amorphous SiO2/HfO2 stack with an oxide layer whose cations are 50% beryllium and 50% barium
functional: ML-r²SCAN
remark: a learned potential made the glass; this method failed a lab check; the HfO2 is largely crystalline
Vth change: -0.817 V

amorphous SiO2/HfO2 stack with an oxide layer whose cations are 75% strontium and 25% barium
functional: ML-r²SCAN
remark: a learned potential made the glass; this method failed a lab check; the HfO2 is largely crystalline
Vth change: -1.231 V

amorphous SiO2/HfO2 stack with an oxide layer whose cations are 75% europium and 25% thallium
functional: ML-r²SCAN
remark: a learned potential made the glass; this method failed a lab check; the HfO2 is largely crystalline
Vth change: -0.618 V

SiO2/HfO2 (amorphous, dipole layer: Sr oxide, cation dose: 10.9×10¹⁴/cm²)
functional: ML-r²SCAN
remark: a learned potential made the glass; this method failed a lab check; the HfO2 is largely crystalline
Vth change: -1.148 V

amorphous SiO2/HfO2 with an oxide layer of 75% Cs and 25% La
functional: ML-r²SCAN
remark: a learned potential made the glass; this method failed a lab check; the HfO2 is largely crystalline
Vth change: -1.866 V

amorphous SiO2/HfO2 with an oxide layer of 75% Eu and 25% Sr
functional: ML-r²SCAN
remark: a learned potential made the glass; this method failed a lab check; the HfO2 is largely crystalline
Vth change: -0.622 V

amorphous SiO2/HfO2 stack with an oxide layer whose cations are 50% neodymium and 50% radium
functional: ML-r²SCAN
remark: a learned potential made the glass; this method failed a lab check; the HfO2 is largely crystalline
Vth change: -0.881 V

amorphous SiO2/HfO2 stack with an oxide layer whose cations are 75% thorium and 25% lead
functional: ML-r²SCAN
remark: a learned potential made the glass; this method failed a lab check; the HfO2 is largely crystalline
Vth change: -0.498 V

amorphous SiO2/HfO2 stack with an oxide layer whose cations are 75% tungsten and 25% zirconium
functional: ML-r²SCAN
remark: a learned potential made the glass; this method failed a lab check; the HfO2 is largely crystalline
Vth change: -0.177 V

amorphous SiO2/HfO2 stack with an oxide layer whose cations are 75% scandium and 25% tantalum
functional: ML-r²SCAN
remark: a learned potential made the glass; this method failed a lab check; the HfO2 is largely crystalline
Vth change: -0.100 V

amorphous SiO2/HfO2 stack with an oxide layer whose cations are 75% calcium and 25% holmium
functional: ML-r²SCAN
remark: a learned potential made the glass; this method failed a lab check; the HfO2 is largely crystalline
Vth change: -0.759 V

amorphous SiO2/HfO2 with an oxide layer of 50% Ag and 50% La
functional: ML-r²SCAN
remark: a learned potential made the glass; this method failed a lab check; the HfO2 is largely crystalline
Vth change: -0.872 V

amorphous SiO2/HfO2 stack with an oxide layer whose cations are 75% vanadium and 25% boron
functional: ML-r²SCAN
remark: a learned potential made the glass; this method failed a lab check; the HfO2 is largely crystalline
Vth change: -0.206 V

amorphous SiO2/HfO2 stack with an oxide layer whose cations are 75% vanadium and 25% tellurium
functional: ML-r²SCAN
remark: a learned potential made the glass; this method failed a lab check; the HfO2 is largely crystalline
Vth change: -0.474 V

amorphous SiO2/HfO2 stack with an oxide layer whose cations are 50% carbon and 50% calcium
functional: ML-r²SCAN
remark: a learned potential made the glass; this method failed a lab check; the HfO2 is largely crystalline
Vth change: -0.766 V

amorphous SiO2/HfO2 stack with an oxide layer whose cations are 50% protactinium and 50% neodymium
functional: ML-r²SCAN
remark: a learned potential made the glass; this method failed a lab check; the HfO2 is largely crystalline
Vth change: -0.292 V

amorphous SiO2/HfO2 stack with an oxide layer whose cations are 50% aluminum and 50% vanadium
functional: ML-r²SCAN
remark: a learned potential made the glass; this method failed a lab check; the HfO2 is largely crystalline
Vth change: 0.029 V

amorphous SiO2/HfO2 with an oxide layer of 50% Rb and 50% Y
functional: ML-r²SCAN
remark: a learned potential made the glass; this method failed a lab check; the HfO2 is largely crystalline
Vth change: -1.264 V

amorphous SiO2/HfO2 stack with an oxide layer whose cations are 75% neodymium and 25% lithium
functional: ML-r²SCAN
remark: a learned potential made the glass; this method failed a lab check; the HfO2 is largely crystalline
Vth change: -0.692 V

amorphous SiO2/HfO2 stack with an oxide layer whose cations are 50% silver and 50% niobium
functional: ML-r²SCAN
remark: a learned potential made the glass; this method failed a lab check; the HfO2 is largely crystalline
Vth change: -0.636 V

amorphous SiO2/HfO2 stack with an oxide layer whose cations are 75% phosphorus and 25% molybdenum
functional: ML-r²SCAN
remark: a learned potential made the glass; this method failed a lab check; the HfO2 is largely crystalline
Vth change: -0.457 V

amorphous SiO2/HfO2 stack with an oxide layer whose cations are 50% boron and 50% vanadium
functional: ML-r²SCAN
remark: a learned potential made the glass; this method failed a lab check; the HfO2 is largely crystalline
Vth change: -0.195 V

amorphous SiO2/HfO2 stack with an oxide layer whose cations are 50% terbium and 50% titanium
functional: ML-r²SCAN
remark: a learned potential made the glass; this method failed a lab check; the HfO2 is largely crystalline
Vth change: -0.205 V

amorphous SiO2/HfO2 with an oxide layer of 75% Ge and 25% Dy
functional: ML-r²SCAN
remark: a learned potential made the glass; this method failed a lab check; the HfO2 is largely crystalline
Vth change: -0.130 V

amorphous SiO2/HfO2 stack with an oxide layer whose cations are 75% sodium and 25% lutetium
functional: ML-r²SCAN
remark: a learned potential made the glass; this method failed a lab check; the HfO2 is largely crystalline
Vth change: -1.337 V

amorphous SiO2/HfO2 stack with an oxide layer whose cations are 75% boron and 25% titanium
functional: ML-r²SCAN
remark: a learned potential made the glass; this method failed a lab check; the HfO2 is largely crystalline
Vth change: -0.097 V

amorphous SiO2/HfO2 stack with an oxide layer whose cations are 50% indium and 50% scandium at a combined areal density of 10.9×10¹⁴ cm⁻²
functional: ML-r²SCAN
remark: a learned potential made the glass; this method failed a lab check; the HfO2 is largely crystalline
Vth change: -0.121 V

amorphous SiO2/HfO2 stack with an oxide layer whose cations are 75% tin and 25% phosphorus
functional: ML-r²SCAN
remark: a learned potential made the glass; this method failed a lab check; the HfO2 is largely crystalline
Vth change: -0.159 V

amorphous SiO2/HfO2 stack with an oxide layer whose cations are 50% lithium and 50% magnesium
functional: ML-r²SCAN
remark: a learned potential made the glass; this method failed a lab check; the HfO2 is largely crystalline
Vth change: -0.658 V

amorphous SiO2/HfO2 stack with an oxide layer whose cations are 50% silver and 50% barium
functional: ML-r²SCAN
remark: a learned potential made the glass; this method failed a lab check; the HfO2 is largely crystalline
Vth change: -1.222 V

amorphous SiO2/HfO2 stack with an oxide layer whose cations are 75% terbium and 25% tantalum
functional: ML-r²SCAN
remark: a learned potential made the glass; this method failed a lab check; the HfO2 is largely crystalline
Vth change: -0.288 V

SiO2/HfO2 (amorphous, dipole layer: Ag oxide, cation dose: 10.9×10¹⁴/cm²)
functional: ML-r²SCAN
remark: a learned potential made the glass; this method failed a lab check; the HfO2 is largely crystalline
Vth change: -0.945 V